# Approximate values from a learned model for materials that may not exist

formula	symmetry	system	theory	result
SrNaSbSe3	P1, triclinic	-	ML-r2SCAN+rVV10	incompressibility 26.1 GPa
TaScO4(010) surface	C2/c, monoclinic	-	ML-r²SCAN	γ_surf 0.78 J m⁻²
CsCuP2S6	I4/mcm	-	ML-GW (G0W0@r2SCAN)	estimated energy band gap 2.91 eV
SrGdS3(100) surface	Pnma, orthorhombic	from the bulk band edges	ML-r2SCAN+U	E_vac − E_VBM 5.43 eV